The ML-estimated mean atomic volume of BaTi2H6O8 is usually quoted as 10.79 Å³. The ML-estimated mean atomic volume of the lead barium bromide Pb0.98Ba0.02Br2 is usually quoted as 30.2 Å³. The ML-estimated mean atomic volume of the gadolinium lanthanum scandium oxide Gd0.59La0.41ScO3 is usually quoted as 13.10 Å³.